These calculated values have been blurred a little, so none is exact

crystal  system  theory  remark  result
ferroelectric orthorhombic HfO₂  Si–Zr complex (Si_Hf–Zr_Hf)  approximate HSE06  -  complex binding energy for Si_Hf⁻ + Zr_Hf⁰ → (Si_Hf-Zr_Hf)⁻ (positive means attraction) 0.44 eV
GaN  Sc–F complex (Sc_Ga–Fᵢ)  approximate HSE06  Sc_Ga–F_i can rearrange into a lower defect; F_i can rearrange into a lower defect  complex binding energy for EF = Ev + Eg/2 (positive means attraction) 0.58 eV
Si  Ga–Sn complex (Ga_Si–Sn_Si)  approximate HSE06  -  (0/-) acceptor level above the valence band 0.12 eV